Neural-network predictions for real and hypothetical materials

| Crystal | Space group | Case | Method | Remark | Result |
|---|---|---|---|---|---|
| trigonal TaNbSiTe₄ | #164 | - | ML-r²SCAN | without LO-TO splitting | top zone-centre optical mode 381 cm-1 |
| orthorhombic Fr₅YS₆ | #71 | - | ML-r2SCAN+rVV10 | - | formation energy per atom -1.3 eV per atom |
| tetragonal MgCaThO₄ | #91 | - | ML-r²SCAN | without LO-TO splitting | top zone-centre optical mode 646 cm-1 |
| Fm-3m Cu(111) on Cmc21 BaMgF4(010) | - | - | ML-r2SCAN+rVV10 with HSE06 band edges | this method failed a lab check | electron Schottky barrier 3.4 eV |
| Ge covered by Ga₀.₇Dy₀.₃O₁.₅ | - | - | ML-r2SCAN with hybrid band edges | a learned potential made the glass; this method failed a lab check; 4f levels left out | barrier height for electrons going from Ge to Ga₀.₇Dy₀.₃O₁.₅ 1.1 eV |
| GaSb₀.₇₅As₀.₂₅/GaSb interface (substrate: Ge(110)) | - | - | ML-HSE06 + SOC | this method failed a lab check | barrier height for electrons going from GaAs₀.₂₅Sb₀.₇₅ to GaSb 0.0 eV |
| rhombohedral Ni₂ScPO₆ | #146 | - | ML-PBEsol+U | without LO-TO splitting | top zone-centre optical mode 816 cm-1 |
| rhombohedral Sb | #166 | isolated Pt solute atom | ML-r2SCAN+rVV10 | - | solution energy relative to the elemental solute 0.1 eV |
| AgNbO₃/PbHfO₃ interface (substrate: NdScO₃(001)) | - | - | an ML model of a dielectric-dependent hybrid + SOC | this method failed a lab check | barrier height for holes going from AgNbO₃ to PbHfO₃ 0.0 eV |
| NbAu₂/AlN (0001) | - | - | ML-r²SCAN | - | interfacial energy σ 2.0 J/m^2 |
| largely disordered Ca₃Sc in contact with Al₂O₃ | - | - | ML-r²SCAN | a learned potential made the glass | work of separation with slabs frozen at the interface geometry 3.6 J/m^2 |
| a-ZrBP (atomic ratio Zr:B:P = 25:71:4) | - | - | ML-r²SCAN | a learned potential made the glass; the modulus is about 15% above a fully relaxed glass's | Young's modulus 230 GPa |
| ScAg₄/CdSe (0001̄) | - | - | ML-r2SCAN with HSE06 band edges | this method failed a lab check | electron Schottky barrier -0.1 eV |
| cubic AuCo₂Te₄ | #227 | - | ML-r²SCAN | - | bulk modulus K 83 GPa |
| Os₃Ru in contact with ZrO₂ | - | - | ML-r²SCAN | a learned potential made the glass | work of separation with slabs frozen at the interface geometry 2.3 J/m^2 |
| monoclinic Ba₃Zn₂O₅ | #11 | - | ML-r2SCAN+rVV10 | - | effective mass of a hole (m*h) 3 mₑ |